Surrogate-model predictions

With ML-estimated DFT-HSE06, we obtain for the La-Fe pair (La_{Ga}–Fe_{Ga}) in wurtzite gallium mononitride (P6_3mc, hexagonal) a complex binding energy (positive = bound) for neutral pair from neutral constituents of 0.13 eV.
Calculations on the vacancy-C pair (v_{La}–C_{O}) in hexagonal lanthanum(III) oxide with estimated DFT-HSE06 yield a complex binding energy (positive = bound) for C_{O}^{••••••} + v_{La}′ → (C_{O}–v_{La})^{•••••} of 3.61 eV.
Calculations on B on Hf's site next to interstitial Li in HfO2 (Pca21) with ML-predicted DFT-HSE06 (remark: shallow levels aren't counted) yield a (3+/2+) thermodynamic transition level below the conduction band edge of 5.72 eV.
With ML-DFT-HSE06, we obtain for C on As's site next to interstitial Co in zinc-blende GaAs (F-43m) a complex binding energy (positive = bound) for neutral pair from neutral constituents of 1.82 eV.
With ML-estimated DFT-HSE06, we obtain for the Al-Al pair (Al_{Cu}–Al_{Cu}) in cuprite (dicopper oxide) a complex binding energy (positive = bound) for n-type limit, EF = Ec of 0.02 eV.
With ML-estimated DFT-HSE06, we obtain for the K-C pair (K_{In}–C_{As}) in CuAu-I ordered InGaAs2 (P-4m2, tetragonal) (modeled as an ordered alloy) (remark: shallow levels aren't counted) a (0/-) thermodynamic transition level below the conduction band edge of 0.47 eV.
Calculations on interstitial I diffusion in ordered ferroelectric hafnium zirconate (charge state +1) with ML-predicted DFT-r2SCAN yield a migration barrier of 1.19 eV.
With ML-DFT-r2SCAN, we obtain for P migration by the interstitial mechanism in AlN (P63mc) (wurtzite, charge +1) a migration barrier of 1.34 eV.
With estimated DFT-r2SCAN, we obtain for interstitial Cu diffusion in orthorhombic disilicon dinitride oxide (charge state +2) a migration barrier of 0.51 eV.
With surrogate DFT-HSE06, we obtain for the Se-Ga pair (Se_{O}–Ga_{Al}) in alpha-aluminium oxide a complex binding energy (positive = bound) for Ga_{Al}^{×} + Se_{O}^{••} → (Ga_{Al}–Se_{O})^{••} of 0.3 eV.
With surrogate DFT-HSE06, we obtain for the Ge-F pair (Ge_{La}–F_{O}) in rhombohedral lanthanum aluminum oxide a complex binding energy (positive = bound) for F_{O}^{•} + Ge_{La}′ → (F_{O}–Ge_{La})^{×} of 0.39 eV.
With ML-DFT-HSE06, we obtain for the Ga-Ba pair (Ga_{P}–Ba_{In}) in zinc-blende indium monophosphide (F-43m, cubic) (remark: shallow levels aren't counted) a (3+/+) thermodynamic transition level above the valence band edge of 0.38 eV.
Calculations on a pair made of vanadium substituting for Si and Ga substituting for C in 4H-carborundum (P6_3mc, hexagonal) with estimated DFT-HSE06 yield a complex binding energy (positive = bound) for Ga_{C}^{•} + vanadium_{Si}^{•} → (Ga_{C}–vanadium_{Si})^{••} of 0.75 eV.
Calculations on the Na-Si pair (Na_{i}–Si_{O}) in monoclinic zirconium oxide (P2_1/c, monoclinic) with estimated DFT-HSE06 yield a complex binding energy (positive = bound) for n-type limit, EF = Ec of 0.57 eV.
With ML-DFT-HSE06, we obtain for the Co-Nb pair (Co_{i}–Nb_{W}) in 2H-tungsten(IV) selenide a complex binding energy (positive = bound) for EF = Ev + Eg/2 of 0.5 eV.
With ML-estimated DFT-HSE06, we obtain for the Li-Si pair (Li_{i}–Si_{Ga}) in beta-gallia a complex binding energy (positive = bound) for Si_{Ga}^{•} + Li_{i}^{•} → (Si_{Ga}–Li_{i})^{••} of -0.36 eV.
Calculations on the F-Ca pair (F_{S}–Ca_{Mo}) in 2H-molybdenum(IV) sulfide with surrogate DFT-HSE06 yield a complex binding energy (positive = bound) for Ca_{Mo}′ + F_{S}^{•} → (Ca_{Mo}–F_{S})^{×} of 1.94 eV.
Calculations on interstitial Ti diffusion in rhombohedral yttrium oxide fluoride (charge state +4) with ML-predicted DFT-r2SCAN yield a migration barrier of 2.19 eV.
Calculations on the S-Hf pair (S_{Te}–Hf_{Cd}) in cubic cadmium(II) telluride with estimated DFT-HSE06 (remark: shallow levels aren't counted) yield a (2+/0) thermodynamic transition level above the valence band edge of 1.37 eV.
Calculations on migration of the Nb_{Ca}–v_{Ca} pair in fluorite-type calcium difluoride (charge state -1) with ML-DFT-r2SCAN yield a migration barrier of 2.58 eV.
Calculations on the Nb-N pair (Nb_{Ti}–N_{O}) in tetragonal strontium titanium oxide (I4/mcm, tetragonal) with surrogate DFT-HSE06 (remark: shallow levels aren't counted) yield a (8+/6+) thermodynamic transition level above the valence band edge of 0.5 eV.
Calculations on Br on O's site next to Cl on O's site in wurtzite ZnO (P63mc) with estimated DFT-HSE06 yield a complex binding energy (positive = bound) for Br_{O}^{•} + Cl_{O}^{•} → (Br_{O}–Cl_{O})^{••} of -0.46 eV.
With ML-estimated DFT-r2SCAN, we obtain for interstitial Zr diffusion in zinc-blende gallium monophosphide (charge state +2) a migration barrier of 1.69 eV.
With ML-estimated DFT-r2SCAN, we obtain for interstitial Ga diffusion in α-quartz germanium oxide (charge state -1) a migration barrier of 0.99 eV.